{"compound": "SiS2", "space_group": "P21/c", "system": "Ga_Si", "method": "ML-HSE06", "remark": "further charges may be stable", "transition level above valence band (0/-1) [eV]": 0.84}
{"compound": "Ca7Sm3Cd2InO15", "space_group": "P212121", "system": "absolute temperature 300 K", "method": "ML-r2SCAN", "isotopically pure lattice thermal conductivity [W/(m K)]": 3.07}
{"compound": "amorphous Al13Ga46Se41", "method": "ML-r2SCAN", "remark": "a learned potential made the glass", "static dielectric constant": 13.9}
{"compound": "cubic SrF2(110)/monoclinic Sb2AsS2(20-1)", "method": "ML-r2SCAN+rVV10 with HSE06 band edges", "valence offset (film less substrate) [eV]": -4.72}
{"compound": "Ba2Sr4Mg3As4P2", "space_group": "P-1", "method": "ML-HSE06", "electronic permittivity": 7.50}
{"compound": "WNi4 on diamond(001)", "method": "ML-r2SCAN", "interface energy [J/m²]": 3.59}
{"compound": "Si channel with an a-Pr0.5Si0.5O0.7N0.7 dielectric", "method": "ML-r2SCAN with hybrid band edges", "remark": "a learned potential made the glass; this method failed a lab check; 4f levels left out", "electron barrier [eV]": 1.54}
{"compound": "α-Li3N(10-10)/hexagonal Al5C3N(0001)", "method": "ML-r2SCAN+rVV10 with HSE06 band edges", "valence offset (film less substrate) [eV]": 0.06}
{"compound": "Zr3RhCu2", "space_group": "P4/mmm", "method": "ML-r2SCAN", "bulk modulus [GPa]": 140}
{"compound": "Al6In2O", "space_group": "Fm-3m", "system": "(311) facet", "method": "ML-r2SCAN", "work function [eV]": 4.07}
{"compound": "MgCaO2", "space_group": "R-3m", "method": "ML-r2SCAN+U", "remark": "without LO-TO splitting", "highest zone-center phonon [cm-1]": 542}
{"compound": "BaMg3Zn9", "space_group": "C2/m", "method": "ML-r2SCAN", "formation energy [eV/atom]": -0.13}
{"compound": "LaNiZnIn", "space_group": "Pm-3m", "method": "ML-r2SCAN", "plasma frequency [eV]": 4.25}
{"compound": "amorphous S38Sr35La27 oxide", "method": "ML-r2SCAN", "remark": "a learned potential made the glass", "formation energy [eV/atom]": -2.98}
{"compound": "SnMoO5", "space_group": "C2/c", "method": "ML-r2SCAN+U", "electron effective mass [m_e]": 1.44}
{"compound": "Cs3BP2", "space_group": "C2/c", "system": "absolute temperature 300 K", "method": "ML-r2SCAN+rVV10", "isotopically pure lattice thermal conductivity [W/(m K)]": 0.52}